A fitted model's guesses (not calculations)

ML-RPBE run on NaCo₂O₄ (sodium cobalt oxide) (Pmmn), (010) facet finished: adsorption energy of O by RPBE = 3.33 eV
ML-RPBE run on Ti₂CrSi₆ (titanium chromium silicide) (Fddd), (013) facet finished: adsorption energy of CO by RPBE = -1.38 eV
ML-RPBE run on (111̄)-oriented Mg3 O11 Te4 surface (P1̄) finished: adsorption energy of OH by RPBE = 1.65 eV
ML-RPBE run on (001)-oriented Au6 Cu1 Ge1 Te1 surface (I4mm) finished: adsorption energy of O by RPBE = 1.93 eV
an ML model of the study of adsorption in HSE06+D4 (starting from r2SCAN's structures) run on IrTaO₅ (iridium tantalum oxide) (P2/c), (011) facet finished: adsorption energy of OH by HSE06+D4 = 0.64 eV
an ML model of the study of adsorption in HSE06+D4 (starting from r2SCAN's structures) run on MnRhAs (manganese rhodium arsenide) (Pnma), (001) facet finished: adsorption energy of H by HSE06+D4 = -0.41 eV
an ML model of the study of adsorption in HSE06 (starting from r2SCAN's structures) run on dizinc stannate (Zn₂SnO₄) (I4̄2d), (101) facet finished: adsorption energy of OH by HSE06 = 1.82 eV
an ML model of the study of adsorption in HSE06+D4 (starting from r2SCAN's structures) run on Ba-Ir compound Ba₃Ir₁₁ (Immm), (123) facet finished: adsorption energy of OH by HSE06+D4 = -0.98 eV
ML-RPBE run on YCu5Ag7 (Imm2), (011) surface finished: adsorption energy of Cl by RPBE = -1.74 eV
an ML model of the study of adsorption in HSE06+D4 (starting from r2SCAN's structures) run on Y-Ni-Zn compound YNi₂Zn₃ (P6/mmm), (101̄0) facet finished: adsorption energy of S by HSE06+D4 = -3.11 eV
ML-RPBE run on Tb4ZnPdPt2 (Fm-3m), (311) surface finished: adsorption energy of OH by RPBE = -1.90 eV
ML-RPBE run on (110)-oriented As1 Si4 surface (Pm3̄m) finished: adsorption energy of H by RPBE = -0.42 eV
ML-r2SCAN run on (110)-oriented bcc elemental magnesium surface finished: adsorption energy of CH3 by r2SCAN = 0.54 eV
ML-r2SCAN run on Ti-Co-Al compound Ti₂CoAl (I4/mmm), (100) facet finished: adsorption energy of S by r2SCAN = -3.65 eV
ML-r2SCAN run on Zr5Al2C3 (R-3m), (10-14) surface finished: adsorption energy of N by r2SCAN = -2.56 eV
ML-RPBE run on Ta-Cr compound Ta₈Cr (I4/mmm), (107) facet finished: adsorption energy of N by RPBE = -2.44 eV
ML-RPBE run on SrNdN₂ (strontium neodymium nitride) (R3̄m), (0001) facet finished: adsorption energy of O by RPBE = -0.33 eV
an ML model of the study of adsorption in HSE06+D4 (starting from r2SCAN+rVV10's structures) run on (101̄0)-oriented B1 Nb2 Si1 surface (P6₃/mmc) finished: adsorption energy of S by HSE06+D4 = -2.62 eV
ML-r2SCAN run on Sm-Y-Ru compound SmYRu₄ (F4̄3m), (111) facet finished: adsorption energy of F by r2SCAN = -2.52 eV
ML-RPBE run on K-Pt-Ga compound KPtGa₂ (P2₁/c), (101) facet finished: adsorption energy of O by RPBE = -0.44 eV
an ML model of the study of adsorption in HSE06+D4 (starting from r2SCAN's structures) run on (100)-oriented La4 N11 P2 Ta5 surface (Pnma) finished: adsorption energy of CO by HSE06+D4 = -1.49 eV
an ML model of the study of adsorption in HSE06 (starting from r2SCAN's structures) run on Ag3Zn8Ga2 (R-3m), (10-11) surface finished: adsorption energy of H by HSE06 = 0.17 eV
ML-RPBE run on Ba-Sr-Mg-Ag compound BaSrMgAg (Amm2), (001) facet finished: adsorption energy of Cl by RPBE = -2.75 eV
ML-r2SCAN run on (001)-oriented As7 Mn1 Ni13 Sr2 Te1 surface (P1) finished: adsorption energy of S by r2SCAN = -1.59 eV